Output of a DFT surrogate (not simulated directly).

Dy4ON3 in P63/mmc was studied in ML-r2SCAN meta-GGA (remark: probably metallic, and in good metals electrons carry most of the heat), where its minimum lattice contribution to the thermal conductivity equals 1.1 W/mK. Al2 Ge1 Sn8 Ti1 in No. 139 was studied in ML-r2SCAN meta-GGA, where its average elastic wave velocity vm equals 2.0 km s⁻¹. Within ML-r2SCAN meta-GGA, Ba9 Ge6 Ru9 Si3 Ta4 Ti2 in No. 164 is found to have a stiffness coefficient c12 of 50 GPa. K4UTa3O12 in Im-3m (at 300 K) was studied in ML-r²SCAN+U, where its lattice heat diffusivity equals 3.0 mm²/s. Cd3 Cu6 Ge2 S12 Sn1 in No. 121 was studied in ML-r2SCAN meta-GGA, where its density-of-states mass md* for holes equals 1.7 m0. Within ML-r2SCAN meta-GGA, Ba2InUS6 in P21/c is found to have a saturation magnetization of 0.01 T. Within ML-r2SCAN meta-GGA, PdRhCuAl in Pmmm is found to have a hyperbolic bandwidth of 0.00 eV. Al3 Au1 Dy4 in No. 25 was studied in ML-r2SCAN meta-GGA, where its solar absorptivity of the opaque material equals 44 %. Within ML-r2SCAN meta-GGA, NiPt4 in Pm is found to have an optical dielectric constant (imaginary part, 633 nm) of 23. Bi4 Se3 Te3 in No. 160 was studied in ML-r²SCAN+rVV10, where its effective hole mass parallel to the ab plane equals 0.3 m0. As2 La1 N1 in No. 6 was studied in ML-r2SCAN meta-GGA, where its stiffness coefficient c11 equals 107 GPa. Hf1 Mg2 S4 in No. 13 was studied in ML-r²SCAN+rVV10, where its volume equals 20 A^3/atom. Within ML-r2SCAN meta-GGA, Ga6 Rh1 in No. 65 is found to have a T_lum (film thickness 10 nm) of 12 %. LaZr9In2 in P4/mmm was studied in ML-r2SCAN meta-GGA, where its stiffness coefficient c12 equals 66 GPa. Mn1 Mo2 O5 in No. 60 was studied in ML-r²SCAN+U, where its vibrational Helmholtz energy A_vib at 100 K equals 67 meV atom⁻¹. Within ML-r2SCAN meta-GGA, Bi4P2O11 in P-1 is found to have an electron Fröhlich coupling constant of 3.7.